Estimates for ideal, clean interfaces

Crystal; Theory; Remark; Separation work [J m-2]
TiW(110) [Fd3̄m] [bcc (110)]/CdZnTe₂(112) [P4̄m2] [zincblende (110)] junction; ML-predicted r2SCAN+rVV10; this method failed a lab check: work of separation; 2.07
SrCl₂(110) [Fm3̄m]/ZnSnAs₂(110) [I4̄2d] junction; ML-predicted r2SCAN+rVV10; -; 0.34
HgIn(112̄0) [R3̄m]/CoGa₃(111) [P4₂/mnm] junction; ML-predicted r2SCAN+rVV10; -; 1.54
ScB₂(0001) [P6/mmm]/Ac₂O₃(0001) [P3̄m1] junction; ML-predicted r2SCAN+rVV10; this method failed a lab check: work of separation; 2.07
C(110) [Fd3̄m]/TbNiSb(110) [F4̄3m] junction; ML-predicted r2SCAN+rVV10; -; 3.11
P63mc Ru7B3(0001) on R-3 BaSnF6(11-20); ML-predicted r2SCAN+rVV10; this method failed a lab check: work of separation; 0.7
Ti₃InN(100) [Pm3̄m]/Li₃P(0001) [P6₃/mmc] junction; ML-predicted r2SCAN+rVV10; this method failed a lab check: work of separation; 1.29
Tb(0001) [P6₃/mmc]/LaZn₅(0001) [P6/mmm] junction; ML-predicted r2SCAN+rVV10; -; 2.94